Surrogate-model predictions for real and hypothetical materials (not calculations)

orthorhombic Rb₃Au₅Pb (Imma), (1 0 1) facet by an ML model of the study of adsorption in HSE06+D4 (starting from r2SCAN's structures) -> adsorption energy ΔE_H calculated with HSE06+D4 -0.63 eV